Estimated by a model fitted to DFT

According to surrogate r²SCAN+rVV10, Hf(0001)/scheelite-type BaWO₄(101) (remark: this method failed a lab check: a work of adhesion's change between two substrates) has a work of interfacial separation per unit area of 0.89 J/m^2.
According to surrogate r²SCAN+rVV10, hexagonal Be(0001)/hexagonal K₃Sb(0001) (remark: this method failed a lab check: work of separation) has an interface separation energy of 0.75 J/m^2.
At the surrogate r²SCAN+rVV10 level, polar orthorhombic ZrO₂(100)/tetragonal KAlF₄(001) shows an interface separation energy of 0.25 J/m^2.
According to surrogate r²SCAN+rVV10, cubic CsPbF₃(110)/tetragonal PbTiO₃(100) has an interface separation energy of 1.32 J/m^2.
At the surrogate r²SCAN+rVV10 level, Zn(0001)/thortveitite-type Sc₂Si₂O₇(110) (remark: this method failed a lab check: a work of adhesion's change between two substrates) shows a work of interfacial separation per unit area of 0.42 J/m^2.
At the surrogate r²SCAN+rVV10 level, I4/mcm CuAl2(110) on Fddd SrN6(001) (remark: this method failed a lab check: work of separation) shows an interface separation energy of 0.71 J/m^2.
At the surrogate r²SCAN+rVV10 level, cubic TbHg(100)/C49 ZrSi₂(001) shows an interface separation energy of 2.84 J/m^2.
At the surrogate r²SCAN+rVV10 level, cubic LaSn₃(110)/cubic SrPd₂(111) shows an interface separation energy of 2.06 J/m^2.
According to surrogate r²SCAN+rVV10, face-centered cubic Pb(111)/tetragonal V₃B₂(100) has an interface separation energy of 2.48 J/m^2.
At the surrogate r²SCAN+rVV10 level, cubic TaN(100)/orthorhombic BaBr₂(100) (remark: this method failed a lab check: work of separation) shows an interface separation energy of 0.51 J/m^2.
According to surrogate r²SCAN+rVV10, hexagonal ZnS(0001)A/hexagonal Si₃N₄(0001) has an interface separation energy of 1.27 J/m^2.
According to surrogate r²SCAN+rVV10, cubic LaH₂(111)/orthorhombic NbB(010) has an interface separation energy of 2.57 J/m^2.
According to surrogate r²SCAN+rVV10, cubic Fe₄N(110)/cubic ScSe(100) has an interface separation energy of 1.99 J/m^2.
According to surrogate r²SCAN+rVV10, CuPd(110)/Mg-terminated aluminium diboride-type MgB₂(0001) (remark: this method has passed no lab check, and failed one on pairs that react) has a work of interfacial separation per unit area of 3.48 J/m^2.
At the surrogate r²SCAN+rVV10 level, Ga(010) on LaAlO3(10−14) (rhombohedral perovskite structure) (remark: this method failed a lab check: a work of adhesion's change between two substrates) shows a work of interfacial separation per unit area of 1.11 J/m^2.
According to surrogate r²SCAN+rVV10, R-3 Ba2BiSbO6(01-12) on P63/mmc InGaO3(11-20) has an interface separation energy of 1.49 J/m^2.
According to surrogate r²SCAN+rVV10, Fddd TiGe2(001) on P63/mmc La(0001) has an interface separation energy of 2.46 J/m^2.
According to surrogate r²SCAN+rVV10, monoclinic Ni₃Sn₄(100)/cubic NaBr(100) (remark: this method failed a lab check: work of separation) has an interface separation energy of 0.74 J/m^2.
According to surrogate r²SCAN+rVV10, tetragonal Nb₃Si₂(111)/cubic LaZn(100) has an interface separation energy of 3.07 J/m^2.
At the surrogate r²SCAN+rVV10 level, tetragonal SrHBr(001)/tetragonal Pb₂ZrTiO₆(110) [perovskite (100)] shows an interface separation energy of 0.5 J/m^2.
At the surrogate r²SCAN+rVV10 level, orthorhombic PdGe(011)/tetragonal NiF₂(101) (remark: this method failed a lab check: work of separation) shows an interface separation energy of 0.62 J/m^2.
According to surrogate r²SCAN+rVV10, CuPd(110)/Ti-terminated Mn5Si3-type Ti₅Si₃(0001) (remark: this method has passed no lab check, and failed one on pairs that react) has a work of interfacial separation per unit area of 3.97 J/m^2.
According to surrogate r²SCAN+rVV10, cubic TmMg(100)/face-centered cubic Rh(100) has an interface separation energy of 4.79 J/m^2.
According to surrogate r²SCAN+rVV10, body-centered cubic Ra(110)/hexagonal AuSn(101̄1) has an interface separation energy of 1.78 J/m^2.
At the surrogate r²SCAN+rVV10 level, face-centered cubic Th(100)/tetragonal TiH₂(112) shows an interface separation energy of 2.03 J/m^2.
At the surrogate r²SCAN+rVV10 level, P63/mmc WS2(0001) on R-3m Al4C3(0001) shows an interface separation energy of 0.4 J/m^2.
According to surrogate r²SCAN+rVV10, Ce(111)/rock salt-type HfN(110) (remark: this method has passed no lab check, and failed one on pairs that react) has a work of interfacial separation per unit area of 3.53 J/m^2.
At the surrogate r²SCAN+rVV10 level, orthorhombic Sr₃Sn₂O₇(100)/ilmenite-type CaSnO₃(011̄2) shows an interface separation energy of 2.03 J/m^2.
At the surrogate r²SCAN+rVV10 level, rhombohedral NdAlO₃(011̄2)/B3 BeTe(110) shows an interface separation energy of 0.76 J/m^2.
According to surrogate r²SCAN+rVV10, cubic ZrN(100)/face-centered cubic Ac(100) has an interface separation energy of 1.44 J/m^2.
At the surrogate r²SCAN+rVV10 level, trigonal MgBr₂(0001)/orthorhombic SnS(100) shows an interface separation energy of 0.23 J/m^2.
At the surrogate r²SCAN+rVV10 level, cubic CoSi(110)/B1 NdTe(100) shows an interface separation energy of 1.72 J/m^2.